# Estimates from a network trained on simulations for materials that may not exist (not calculations)

formula  symmetry  system  theory  remark  result
Sb2Te(0001)/Sr2TiO4(001) junction  -  -  ML-r²SCAN+rVV10  this method failed a lab check  interfacial work of separation 0.32 J/m^2
SrMgPtAl2  Imm2  -  ML-r2SCAN  -  plasma frequency ωp 5.23 eV
Cd4TeS3  I4/m  -  ML-r²SCAN+rVV10  -  rigidity modulus 14.2 GPa
Mn12Ni12SbAs3Se8  I-4  (120) surface  ML-r²SCAN+rVV10  -  surface energy 1.16 J/m^2
Nb3Re2Au  P4/mmm  (001) surface plane  ML-r2SCAN  -  ΔE_F* (r2SCAN) -1.52 eV
a-Ti0.6Al0.4O1.1N0.47/4H-SiC interface  -  -  ML-r²SCAN with hybrid band edges  a learned potential made the glass; this method failed a lab check  conduction band discontinuity (insulator relative to the semiconductor) -0.60 eV
BaAu2O4(100)/SrCaGe(100) junction, lattice match 3  -  -  ML-r²SCAN+rVV10  this method failed a lab check  interfacial work of separation 3.38 J/m^2
NaCu5Ca2MnMo7O32  P-4  -  ML-r²SCAN+rVV10  -  rigidity modulus 32.0 GPa
Si1−xGex (x = 0.90625)/Si1−xGex (x = 0.5) heterojunction, coherently strained to (001)-oriented Ge0.9375Sn0.0625  -  -  ML-HSE06 + SOC  this method failed a lab check  conduction band offset Ec(second layer) − Ec(first layer) -0.34 eV
a-Al2O3-HfO2-Nb2O5 (molar ratio 45.8:47.3:6.9)  -  -  ML-r²SCAN+rVV10  a learned potential made the glass  density 5.70 g cm⁻³
CaLaCoFeO6  Pc  (010) surface plane, from the bulk band edges  ML-HSE06  -  ionization potential 6.56 eV
La3Au3Te4  I-43d  at 300 K  ML-r²SCAN+rVV10  -  lattice thermal conductivity κl in the absence of isotopic disorder 1.06 W/(m·K)
Cu23CdO24  P-1  -  ML-r²SCAN+U  -  incompressibility 127 GPa
RaSrS2O8  Ama2  Sr migration by the vacancy mechanism, charge: 2, path: the easiest  ML-r²SCAN on a learned potential's paths  -  activation barrier for hopping 1.94 eV
Al₅MoO₉  P-3  Sm incorporated on the Al sublattice  ML-HSE06  further charges may be stable; 4f levels left out  ε(+/0) − Ev 0.55 eV
Ba3RaO4  F-43m  -  ML-GW (G0W0@r²SCAN)  -  estimated band-gap energy 3.65 eV
Pt2Si(112) deposited on MgTiO3(0001)  -  -  ML-r²SCAN+rVV10 with HSE06 band edges  this method failed a lab check  n-type Schottky barrier height 2.50 eV
Ta5B6 on β-Ga2O3(001)  -  -  ML-r2SCAN  -  areal energy density of the interface 1.59 J/m^2
YFe3RhAs12  P2/c  Fe and Rh on each other's sites, charge: 0  ML-r2SCAN  -  ΔE for site exchange of a nearby atom pair 0.73 eV
Ag18FeN6Se5O18  P3  -  ML-HSE06  -  estimated band-gap energy 0.68 eV
BaSrCu2As2  P-3m1  (01-12) surface  ML-r2SCAN  -  work function φ 2.94 eV
La2Sn2O7  P-1  La and Sn on each other's sites, charge: 0  ML-r²SCAN+U  -  ΔE for site exchange of a nearby atom pair 1.69 eV
Na2MgSnTe4  I-42m  (100) surface plane  ML-r²SCAN+rVV10  -  surface energy 0.30 J/m^2
TiCuSi  Cmcm  -  ML-PBEsol  -  electron-phonon resistivity at 300 K 22.7 μΩ·cm
Li3Mn8In5  I4/mmm  -  ML-r2SCAN  -  heat of formation -0.08 eV/atom
PbMg2O4  Fd-3m  -  ML-r2SCAN  -  average electron effective mass 0.273 mₑ
amorphous Ge43As9S40Se8  -  -  ML-r²SCAN+D3  a learned potential made the glass  estimated bandgap energy with band tails omitted 1.62 eV
Au6N5  C2/m  (131) surface plane  ML-r2SCAN  -  work function φ 5.26 eV
NdMg2(111) deposited on monoclinic Al2O3(100)  -  -  ML-r²SCAN+rVV10 with HSE06 band edges  this method failed a lab check; 4f levels left out  n-type Schottky barrier height 1.32 eV
Y5TiZn4  Pmm2  -  ML-r2SCAN  -  incompressibility 62 GPa
MgTi4C3N2  C2/m  neutral C vacancy, C-rich  ML-r2SCAN  -  energy of formation 0.25 eV
MgSbO3  R3  -  ML-r2SCAN  -  estimated band-gap energy 2.35 eV